Within ML-r²SCAN with HSE06 band edges, a zinc-site vacancy in ordered Mg0.5Zn0.5O (Cm, monoclinic) (in the growth regime where the defect forms most readily) (remark: further charges may be stable) is found to have a formation energy with Fermi level at valence band top (charge -1) of 5.59 eV.
Within ML-r²SCAN with HSE06 band edges, a platinum-site vacancy in Zn2PtSe4 (P2, monoclinic) (in the growth regime where the defect forms most readily) (remark: further charges may be stable) is found to have a formation energy with Fermi level at valence band top (charge -1) of 2.84 eV.
A hydrogen interstitial in tetragonal lanthanum niobate (in the growth regime where the defect forms most readily) was studied in ML-r²SCAN with HSE06 band edges (remark: further charges may be stable), where its formation energy with Fermi level at valence band top (charge -1) equals 6.10 eV.
Mg on Cu's site in CuSb3Ge2Se2 (P-4m2) (in the growth that favours it most) was studied in ML-r²SCAN with HSE06 band edges (remark: further charges may be stable), where its formation energy with Fermi level at valence band top (charge -1) equals 2.07 eV.
Within ML-r²SCAN with HSE06 band edges, tin on the antimony site in ZnSb (zinc monoantimonide) (Pbca, orthorhombic) (in the growth regime where the defect forms most readily) (remark: further charges may be stable) is found to have a formation energy with Fermi level at valence band top (charge -1) of 0.63 eV.
Oxygen on the tellurium site in defect chalcopyrite zinc aluminum telluride (in the growth regime where the defect forms most readily) was studied in ML-r²SCAN+rVV10 with HSE06 band edges (remark: further charges may be stable), where its formation energy with Fermi level at valence band top (charge -1) equals 4.55 eV.
Zirconium on the mercury site in ordered Mg0.5Hg0.25Cd0.25S (I-42m, tetragonal) (in the growth regime where the defect forms most readily) was studied in ML-r²SCAN with HSE06 band edges (remark: further charges may be stable), where its formation energy with Fermi level at valence band top (charge -1) equals 5.63 eV.
Within ML-r²SCAN with HSE06 band edges, F on O's site in BInO3 (Pna21) (in the growth that favours it most) (remark: further charges may be stable) is found to have a formation energy with Fermi level at valence band top (charge -1) of 6.12 eV.
A hydrogen interstitial in ekanite (Ca2ThSi8O20) (in the growth regime where the defect forms most readily) was studied in ML-r²SCAN with HSE06 band edges (remark: further charges may be stable), where its formation energy with Fermi level at valence band top (charge -1) equals 6.78 eV.
Lithium on the strontium site in Sr3AlSb3 (Cmce, orthorhombic) (in the growth regime where the defect forms most readily) was studied in ML-r²SCAN+rVV10 with HSE06 band edges (remark: further charges may be stable), where its formation energy with Fermi level at valence band top (charge -1) equals 1.35 eV.
C on P's site in GaP (P63mc) (in the growth that favours it most) was studied in ML-r²SCAN with HSE06 band edges (remark: further charges may be stable), where its formation energy with Fermi level at valence band top (charge -1) equals 2.24 eV.
Ytterbium on the silver site in AgZnGaTe3 (Cm, monoclinic) (in the growth regime where the defect forms most readily) was studied in ML-r²SCAN+rVV10 with HSE06 band edges (remark: further charges may be stable), where its formation energy with Fermi level at valence band top (charge -1) equals 3.56 eV.